Surrogate-model predictions for real and hypothetical materials (not calculations).

When amorphous Sn-Hf-Ta-O (cation ratio Sn:Hf:Ta = 65:22:13) is calculated with ML-r2SCAN with HSE06's shift (remark: a learned potential made the glass; this method failed a lab check), the predicted Tauc gap is 3.35 eV.

We ran ML-r2SCAN with HSE06's shift on amorphous Ta-Si-Al-O (cation ratio Ta:Si:Al = 71:17:12) (remark: a learned potential made the glass; this method failed a lab check) and found that its predicted Tauc gap is 4.83 eV.

We ran ML-r2SCAN with HSE06's shift on amorphous Al-Si-Zr-O (cation ratio Al:Si:Zr = 61:30:9) (remark: a learned potential made the glass; this method failed a lab check) and found that its predicted Tauc gap is 5.73 eV.

We ran ML-r2SCAN with HSE06's shift on amorphous Si-Na-Al-O (cation ratio Si:Na:Al = 79:16:5) (remark: a learned potential made the glass; this method failed a lab check) and found that its predicted Tauc gap is 6.86 eV.

We ran ML-r2SCAN with HSE06's shift on amorphous Sb-Se-P (39 at.% Se and 5 at.% P, balance Sb) (remark: a learned potential made the glass; this method failed a lab check) and found that its predicted Tauc gap is 0.55 eV.

We ran ML-r2SCAN with HSE06's shift on amorphous Nb-La-Zr-O (cation ratio Nb:La:Zr = 47:30:23) (remark: a learned potential made the glass; this method failed a lab check) and found that its predicted Tauc gap is 4.51 eV.

We ran ML-r2SCAN with HSE06's shift on amorphous Zr50Sr28Si22 oxide (remark: a learned potential made the glass; this method failed a lab check) and found that its predicted Tauc gap is 5.42 eV.

We ran ML-r2SCAN with HSE06's shift on amorphous Si10Hf57Se25S8 (remark: a learned potential made the glass; this method failed a lab check) and found that its predicted Tauc gap is 2.71 eV.